Estimates for ideal, clean interfaces

## AcOCl(001) with a SrSn$_2$As$_2$(0001) overlayer
ML-predicted r2SCAN+rVV10 results
remark: this method failed a lab check: work of separation
ideal work of separation (W$_{sep}$): 0.25 J/m²

## tetragonal GeO$_2$(100) with a ScB$_{12}$(110) overlayer
ML-predicted r2SCAN+rVV10 results
remark: this method failed a lab check: work of separation
ideal work of separation (W$_{sep}$): 2.91 J/m²

## Co$_2$AlSi$_2$(11$\bar{2}$0) with a Na(110) overlayer
ML-predicted r2SCAN+rVV10 results
ideal work of separation (W$_{sep}$): 1.36 J/m²

## Li(110) on MoN(10−11) (δ-MoN structure)
ML-predicted r2SCAN+rVV10 results
remark: this method has passed no lab check, and failed one on pairs that react
separation work: 2.6 J/m²

## V(110) with a Co$_2$MnSn(110) overlayer
ML-predicted r2SCAN+rVV10 results
ideal work of separation (W$_{sep}$): 5.18 J/m²

## Ga$_4$GeO$_8$(20$\bar{1}$) with a P(010) overlayer
ML-predicted r2SCAN+rVV10 results
ideal work of separation (W$_{sep}$): 0.26 J/m²

## P63/mmc Mg(10-10) on P63/mmc V2GaC(0001)
ML-predicted r2SCAN+rVV10 results
ideal work of separation (W$_{sep}$): 2.83 J/m²

## Sr$_2$NI(10$\bar{1}$4) with a Pt(111) overlayer
ML-predicted r2SCAN+rVV10 results
remark: this method failed a lab check: work of separation
ideal work of separation (W$_{sep}$): 1.55 J/m²

## Al(001)/γ-LiAlO2-type LiAlO$_2$(100) stack
ML-predicted r2SCAN+rVV10 results
remark: this method failed a lab check: a work of adhesion's change between two substrates
separation work: 0.37 J/m²

## WP$_2$(010) with a TmAu(110) overlayer
ML-predicted r2SCAN+rVV10 results
ideal work of separation (W$_{sep}$): 2.51 J/m²

## MgGeAs$_2$(100) with a Mg(10$\bar{1}$1) overlayer
ML-predicted r2SCAN+rVV10 results
remark: this method failed a lab check: work of separation
ideal work of separation (W$_{sep}$): 1.36 J/m²

## LiAlSi(110) with a CuInSe$_2$(110) overlayer
ML-predicted r2SCAN+rVV10 results
ideal work of separation (W$_{sep}$): 1.54 J/m²

## TmOI(001) with a Cu$_3$NbSe$_4$(110) overlayer
ML-predicted r2SCAN+rVV10 results
ideal work of separation (W$_{sep}$): 0.32 J/m²

## Os(0001) with a Cu$_3$Al(001) overlayer
ML-predicted r2SCAN+rVV10 results
ideal work of separation (W$_{sep}$): 4.04 J/m²

## LaAsTe(100) with an α-W(110) overlayer
ML-predicted r2SCAN+rVV10 results
remark: this method failed a lab check: work of separation
ideal work of separation (W$_{sep}$): 2.09 J/m²

## Ta(110) with a LaRu$_2$(100) overlayer
ML-predicted r2SCAN+rVV10 results
ideal work of separation (W$_{sep}$): 4.26 J/m²